ML-r2SCAN+rVV10 with HSE06 band edges gives α-Co$_{2}$Si(001)/trigonal MgBr$_{2}$(0001), lattice match 2 (remark: this method failed a lab check) an n-SBH of 1.6 eV. ML-r2SCAN gives AlCuLa (space group P2$_{1}$/c, no. 14) an enthalpy of formation of -0.4 eV atom⁻¹. an ML model of the study of a defect (r2SCAN, against HSE06's band edges) predicts that Sb on Ti's site in Ti2(CN2)N2 (space group P-3m1) (remark: further charges may be stable) has a defect formation energy (DFE) with E$_{F}$ at the center of the band gap, under defect-favoring growth conditions of 2.5 eV. ML-HSE06 predicts that Zr$_{5}$Te$_{6}$ (space group P6$_{3}$/mmc, no. 194) has a predicted bandgap of 0.0 eV. ML-r2SCAN+rVV10 predicts that orthorhombic FeAl$_{6}$(111) on orthorhombic PtSi(101), lattice match 3 (remark: this method failed a lab check) has an ideal work of separation (W$_{sep}$) of 2.8 J/m^2. ML-HSE06 gives Sn$_{2}$MgSrTe$_{4}$ (space group P2/m, no. 10) a predicted bandgap of 0.8 eV. ML-r2SCAN+rVV10 with HSE06 band edges gives P4mm PbTiO3(100) on F-43m TiPtSn(110) a valence band offset E$_{v}$(PbTiO$_{3}$) − E$_{v}$(TiPtSn) of -2.2 eV. ML-r2SCAN+rVV10 gives MAX-phase Ti$_{2}$GaN(0001) on orthorhombic ZrPtGe(100), lattice match 2 (remark: this method failed a lab check) an ideal work of separation (W$_{sep}$) of 4.2 J/m^2. ML-r2SCAN on a learned potential's paths gives interstitial Se diffusion in W$_{4}$Hf$_{9}$Se (space group P6$_{3}$/mmc, no. 194) (path: the easiest) an activation barrier for hopping of 2.4 eV. ML-r2SCAN+rVV10 predicts that hexagonal NbSe$_{2}$(0001) on chalcopyrite MgGeP$_{2}$(100) (remark: this method failed a lab check) has an ideal work of separation (W$_{sep}$) of 0.6 J/m^2. ML-PBEsol gives Ga5Al7O16 (space group R3m) a predicted bandgap of 2.5 eV. ML-RPBE predicts that the (0001) surface of SrLa4Y3Se8 (space group R-3m) has a DFT-RPBE adsorption energy E$_{ads}$ of N of -0.4 eV. ML-r2SCAN+rVV10 predicts that P-3m1 MgO2H2(0001) on P42/mnm TiO2(100) (remark: this method failed a lab check) has an ideal work of separation (W$_{sep}$) of 0.2 J/m^2. ML-r2SCAN predicts that TiAlPrSrO$_{6}$ (space group P4mm, no. 99) has an enthalpy of formation of -3.5 eV atom⁻¹. ML-r2SCAN gives the Bi$_{4}$Sn$_{2}$Cu$_{2}$Sr(111) surface (space group Cmmm, no. 65) an E$_{surf}$ of 0.4 J/m^2. an ML model of a dielectric-dependent hybrid+SOC gives the PbTiO$_{3}$/Ba$_{0.5}$Sr$_{0.5}$TiO$_{3}$ heterojunction, (001) orientation, at the in-plane lattice constant of KTa$_{0.75}$Sb$_{0.25}$O$_{3}$ (remark: this method failed a lab check) a conduction band offset E$_{c}$(Ba$_{0.5}$Sr$_{0.5}$TiO$_{3}$) − E$_{c}$(PbTiO$_{3}$) of 0.0 eV.